Neural-network predictions for real and hypothetical materials (not first-principles results)

amorphous Mg31.5Al14.8O53.7 was studied in ML-r²SCAN (remark: a learned potential made the glass), where its formation energy per atom equals -2.9 eV/atom.
Within ML-r²SCAN, La2Rh3PtGa4 (P-4m2, No. 115) is found to have a bulk elastic modulus of 127 GPa.
Within ML-r2SCAN+rVV10 with HSE06 band edges, Cu(110)/CaMg2Bi2(0001) (remark: this method failed a lab check) is found to have a φBn of 0.5 eV.
Within an ML model of a dielectric-dependent hybrid + spin-orbit coupling, β-Al0.25Ga1.75O3/β-Ga2O3 on β-Al0.25In0.5Ga1.25O3(010) (remark: this method failed a lab check) is found to have a conduction-band edge of the second layer above that of the first layer of -0.2 eV.
TlBiPo2 (R-3m, No. 166) was studied in ML-HSE, where its predicted energy gap equals 0.3 eV.
Within ML-r²SCAN, CoPd3 (P-6m2) is found to have a formation energy from the elements of 0.0 eV/atom.
Within ML-r2SCAN with HSE06's shift, amorphous Si80B12Zr8 oxynitride with 15% N (remark: a learned potential made the glass; this method failed a lab check) is found to have a predicted Tauc optical gap of 5.1 eV.
Within ML-r2SCAN+rVV10, 1L ZrSe2/ZrN(100) is found to have an unrelaxed work of separation W_sep of 1.6 J/m2.
Within ML-r2SCAN+rVV10, BiAl3Te3 (Cm) (at 300 K) is found to have a lattice contribution to thermal conductivity in the isotopically pure limit of 5 W m-1 K-1.
BiHfPaO6 (Pna21) was studied in ML-r²SCAN, where its formation energy from the elements equals -3.1 eV/atom.
SiO2/HfO2 (amorphous, oxide dipole layer with Nb/Tm = 50/50) was studied in ML-r²SCAN (remark: a learned potential made the glass; this method failed a lab check; the HfO2 is largely crystalline), where its threshold voltage shift equals -0.08 V.
GdTaO4(001) deposited on Ga2AsP(001) [zincblende (100)] was studied in ML-r2SCAN+rVV10 with HSE06 band edges (remark: 4f levels left out), where its valence-band edge of the film above that of the substrate equals -4.2 eV.